Estimated by a model fitted to DFT

| Compound | Theory | Remark | Work of interfacial separation [J/m2] |
|---|---|---|---|
| P63/mmc Nd (0001)/I-42d CuInS2 (101) | ML-predicted r²SCAN+rVV10 | this method failed a lab check: work of separation | 2.36 |
| Fd-3m LaNi2 (111)/R-3m Ba3As2O8 (0001) | ML-predicted r²SCAN+rVV10 | this method failed a lab check: work of separation | 0.88 |
| P6/mmm TaB2(0001) on Fm-3m K2S(111) | ML-predicted r²SCAN+rVV10 | this method failed a lab check: work of separation | 0.54 |
| P2/c ScNbO4 (110)/R-3c AlF3 (01-12) | ML-predicted r²SCAN+rVV10 | - | 1.05 |
| P4/mmm TiAl (001)/Fm-3m KF (100) | ML-predicted r²SCAN+rVV10 | this method failed a lab check: work of separation | 0.42 |
| Pm-3n Cr3Si (110)/Fm-3m RbI (110) | ML-predicted r²SCAN+rVV10 | this method failed a lab check: work of separation | 0.58 |
| I4/mcm BaTe2(112) on Fmmm Cs2P3(001) | ML-predicted r²SCAN+rVV10 | - | 0.29 |
| P63/mmc Ru (0001)/Pm-3m VRh3 (111) | ML-predicted r²SCAN+rVV10 | - | 5.84 |